Values estimated by a neural network for known or invented materials (not simulated directly):

| Crystal | Symmetry | System | Theory | Remark | Result |
|---|---|---|---|---|---|
| amorphous Sn36S32Hf21Sr11 oxide | - | - | ML-r²SCAN+rVV10 | a learned potential made the glass | modulus of elasticity 75 GPa |
| Al₀.₃₇₅Ga₀.₆₂₅As₀.₃₇₅Sb₀.₆₂₅/Al₀.₇₅Ga₀.₂₅P₀.₈₇₅Sb₀.₁₂₅ heterojunction grown on GaAs(001) | - | - | ML-HSE06 with spin–orbit coupling | this method failed a lab check | VBO (Al₀.₃₇₅Ga₀.₆₂₅As₀.₃₇₅Sb₀.₆₂₅ − Al₀.₇₅Ga₀.₂₅P₀.₈₇₅Sb₀.₁₂₅) 1.08 eV |
| Sr-Rh-Ga compound SrRh₃Ga₂ | P6/mmm | - | ML-DFT (r2SCAN) | - | bulk modulus K 136 GPa |
| BaMg11Si4Te10 | P21/m | neutral Te vacancy, Te-rich | ML-DFT (r2SCAN) | - | formation enthalpy 3.27 eV |